Q: What does ML-r²SCAN give for orthorhombic FeBi2IrRh4 (space group Amm2, no. 38)?
A: The G is 46.6 GPa.

Q: What does ML-r²SCAN give for the (0001) facet of trigonal disilver fluoride (Ag2F) (space group P-3m1, no. 164)?
A: The E_vac − EF is 5.99 eV.

Task: estimate the ML-r²SCAN result for a neutral vacancy on the Na sublattice (V_Na) in hexagonal NaNi2Te3 (space group P63/mmc, no. 194) (under sodium-rich conditions).
Answer: formation enthalpy 1.72 eV

Task: estimate the ML-r2SCAN+rVV10 result for monoclinic Zn2Ge2AsP3 (space group C2, no. 5) (at T = 300 K).
Answer: lattice thermal conductivity κl in the absence of isotopic disorder 31.7 W m-1 K-1

Task: estimate the ML-r²SCAN result for cubic K2TlNpO6 (space group Fm-3m, no. 225).
Answer: mh 1.96 m0

Q: What does ML-r²SCAN give for tetragonal TaTi2B2RuPt (space group P42/mmc, no. 131)?
A: The E_f is -0.83 eV per atom.

Q: What does ML-r2SCAN+rVV10 give for amorphous Al78Ta22 oxide (remark: a learned potential made the glass)?
A: The dens. is 4.73 g/cc.

Q: What does ML-HSE06 give for tetragonal LiY2GaO (space group P4/mmm, no. 123)?
A: The estimated band gap is 0.00 eV.

Task: estimate the ML-r²SCAN result for a neutral vacancy on the O sublattice (V_O) in rhombohedral Pt4Sc3InO14 (space group R-3m, no. 166) (under oxygen-rich conditions).
Answer: formation enthalpy 2.55 eV

Task: estimate the ML-r2SCAN+U result for monoclinic Zn3Ni4Sb2O12 (space group C2/c, no. 15).
Answer: CBM effective mass 0.31 m0

Task: estimate the ML-r²SCAN result for amorphous Sn75Si19W6 oxide (remark: a learned potential made the glass).
Answer: static dielectric constant ε0 12.4

Q: What does ML-r²SCAN give for amorphous Si22.8Ba4.8Ti4.5Ta2.4O65.5 (remark: a learned potential made the glass)?
A: The static dielectric constant ε0 is 7.42.